Machine-learning estimates for possibly hypothetical materials (not calculations):

When the (101) surface of LiPt2In (P4/mmm) is calculated with ML-RPBE, the RPBE Ead(CO) is -1.35 eV.
We ran ML-RPBE on Ge7Pd3 (11-2) (C2/m) and found that its oxygen adsorption energy calculated with the RPBE functional is 0.18 eV.
We ran an ML model of the study of adsorption in HSE06 (starting from r2SCAN's structures) on CuHfO3 (11-20) (R-3c) and found that its F adsorption energy (HSE06) is 0.38 eV.
When the (001) surface of Ba2CrSe4 (C2/m) is calculated with an ML model of the study of adsorption in HSE06+D4 (starting from r2SCAN's structures), the energy change on hydrogen adsorption using the HSE06 hybrid functional with Grimme's D4 dispersion is 0.16 eV.
When the (100) surface of Ca6As2PdRuRh (I-4m2) is calculated with ML-DFT (r2SCAN), the oxygen adsorption energy calculated with the r²SCAN functional is -1.97 eV.
We ran ML-RPBE on Rh5Be4P (102) (P4/mmm) and found that its sulfur adsorption energy calculated with the RPBE functional is -1.69 eV.
We ran an ML model of the study of adsorption in HSE06 (starting from r2SCAN's structures) on ScTiSi (001) (P4/nmm) and found that its E_ads of HCOO (HSE06) is -2.83 eV.
When the (111) surface of ScNiBC (P4/nmm) is calculated with an ML model of the study of adsorption in HSE06+D4 (starting from r2SCAN+rVV10's structures), the energy change on hydrogen adsorption using the HSE06 hybrid functional with Grimme's D4 dispersion is -0.91 eV.
We ran an ML model of the study of adsorption in HSE06+D4 (starting from r2SCAN's structures) on Mg2HgTe3 (010) (Cc) and found that its energy change on oxygen adsorption using the HSE06 hybrid functional with Grimme's D4 dispersion is 0.93 eV.
We ran ML-BEEF-vdW, on RPBE's structures on Ru10AlGe5 (111) (I422) and found that its H adsorption energy (BEEF-vdW) is -0.56 eV.
When the (101) surface of O3P (Pnma) is calculated with an ML model of the study of adsorption in HSE06+D4 (starting from r2SCAN's structures), the energy change on oxygen adsorption using the HSE06 hybrid functional with Grimme's D4 dispersion is 3.52 eV.
We ran ML-RPBE on PdAu (001) (P4/mmm) and found that its hydrogen adsorption energy calculated with the RPBE functional is -0.15 eV.
When ScAl3C3 (210) (Pnma) is calculated with an ML model of the study of adsorption in HSE06+D4 (starting from r2SCAN's structures), the energy change on carbon adsorption using the HSE06 hybrid functional with Grimme's D4 dispersion is 2.59 eV.
When the (100) surface of CoSb3 (Im-3) is calculated with ML-RPBE, the RPBE Ead(OH) is 0.08 eV.
When LuRu (110) (Pm-3m) is calculated with ML-DFT (r2SCAN), the fluorine adsorption energy calculated with the r²SCAN functional is -2.31 eV.
We ran ML-DFT (r2SCAN) on the (0001) surface of Ni3Au2 (R-3m) and found that its r2SCAN-calculated adsorption energy E_ads for CO is -0.49 eV.
When manganese monoboride (110) (I41/amd) is calculated with ML-RPBE, the hydrogen adsorption energy calculated with the RPBE functional is -0.21 eV.
When Cu4Si3Ni8Ge9 (012) (P21/m) is calculated with ML-RPBE, the RPBE Ead(CO) is -0.81 eV.
We ran ML-RPBE on MgPt14In4SbN4 (100) (I4mm) and found that its RPBE Ead(CO) is -1.28 eV.
When Ni3SiP (112) (Pmc21) is calculated with ML-RPBE, the nitrogen adsorption energy calculated with the RPBE functional is 0.34 eV.
When Ca6Pd2In (121) (Immm) is calculated with ML-DFT (r2SCAN), the r2SCAN-calculated adsorption energy E_ads for CO is -1.43 eV.
We ran ML-RPBE on Ti4Al4CoSn3RuRh3 (102) (P4/nmm) and found that its oxygen adsorption energy calculated with the RPBE functional is -1.90 eV.
When the (001) surface of TiV2Al (P4/mmm) is calculated with an ML model of the study of adsorption in HSE06 (starting from r2SCAN's structures), the H adsorption energy (HSE06) is -0.97 eV.
We ran ML-RPBE on Al3Y (100) (Amm2) and found that its RPBE Ead(CO) is -0.95 eV.
When MgZn3Te4 (102) (I-42m) is calculated with an ML model of the study of adsorption in HSE06 (starting from r2SCAN+rVV10's structures), the S adsorption energy (HSE06) is 0.49 eV.
We ran ML-RPBE on ZnAl5Si (11-20) (R3m) and found that its hydrogen adsorption energy calculated with the RPBE functional is 0.05 eV.
When TmPd3S4 (211) (Pm-3n) is calculated with ML-RPBE, the hydrogen adsorption energy calculated with the RPBE functional is 0.01 eV.
We ran ML-RPBE on Sc12BP3CS6 (10-14) (R-3m) and found that its hydrogen adsorption energy calculated with the RPBE functional is -0.53 eV.
When SrInSn3 (101) (Pnma) is calculated with ML-RPBE, the RPBE Ead(OH) is -0.68 eV.
When Ba2CeB18 (110) (P4/mmm) is calculated with an ML model of the study of adsorption in HSE06+D4 (starting from r2SCAN's structures), the energy change on hydrogen adsorption using the HSE06 hybrid functional with Grimme's D4 dispersion is -1.23 eV.
When Co2Al2Sn (0001) (P-3m1) is calculated with ML-DFT (r2SCAN), the r2SCAN-calculated adsorption energy E_ads for OH is -0.92 eV.
When the (100) surface of Mn3Fe (Pm-3n) is calculated with ML-RPBE, the hydrogen adsorption energy calculated with the RPBE functional is -0.59 eV.